| Formula | Space group | System | Theory | Remark | Result |
|---|---|---|---|---|---|
| CaScInO₄ | Pnnm | - | ML-r2SCAN | - | effective mass of electrons 0.5 m0 |
| FrCeSe2 | Cc | - | ML-r²SCAN+rVV10 | - | hole mass 38 m0 |
| Sr₆Mg₂Ge₃O₁₅ | R32 | - | ML-r²SCAN+U and HSE06 | - | ε_s 15 |
| Sc4C3 | I-43d | N on C's site | ML-DD-RSH-CAM | further charges may be stable | (+/0) level relative to the valence band maximum 0.9 eV |
| WSe₂ | P6₃/mmc | Hᵢ | an ML model of the study of a defect (r²SCAN+rVV10, against HSE06's band edges) | further charges may be stable | E_form (mid-gap Fermi level, growth conditions favoring the defect) 1.7 eV |
| amorphous As48Ge32Mg20 oxide | - | - | ML-r2SCAN | a learned potential made the glass | static dielectric constant 8 |
| SrCaSn(101)/cubic ZrO₂(110) heterostructure | - | - | ML-r²SCAN+rVV10 with HSE06 band edges | - | valence band step from ZrO₂ to SrCaSn 4.0 eV |
| AlGaAs₂(001) [zincblende (100)] on Ca₃Ti₂O₇(100), lattice match 2 | - | - | ML-r²SCAN+rVV10 | this method failed a lab check | work per unit area to separate the interface into two free surfaces 1.2 J m-2 |
| K₂Sc₂Se₃ | P4̄2m | - | ML-r2SCAN | - | bulk modulus K 21 GPa |
| CaGa2O4 | Pnma | - | ML-HSE06 | - | estimated VBM–CBM gap 5.1 eV |
| Fd-3m ScNi2(111) on Im-3m W(110), fit 3 | - | - | ML-r²SCAN+rVV10 | this method failed a lab check | work per unit area to separate the interface into two free surfaces 4.9 J m-2 |
| ordered Sr₀.₅Ba₀.₅Cu₂ | Pmmm | - | ML-r2SCAN | - | bare plasma frequency ω_pl 4.4 eV |
| ScIr₃Si | Pm3̄m | - | ML-PBEsol | - | formation energy -0.8 eV/atom |
| interface of β-Al₀.₂₅In₀.₅Ga₁.₂₅O₃ with β-Al₀.₅In₀.₅GaO₃ (substrate: β-Al₀.₇₅Ga₁.₂₅O₃(010)) | - | - | an ML model of a dielectric-dependent hybrid with spin–orbit coupling | this method failed a lab check | conduction band step from β-Al₀.₂₅In₀.₅Ga₁.₂₅O₃ to β-Al₀.₅In₀.₅GaO₃ 0.2 eV |
| Fm-3m RbBr(110) on F-43m GaP(110) | - | - | ML-r²SCAN+rVV10 | this method failed a lab check | work per unit area to separate the interface into two free surfaces 0.3 J m-2 |
| Li₈Sb₂Po | Immm | (103) surface plane | ML-r2SCAN | - | valence band maximum below the vacuum level 3.5 eV |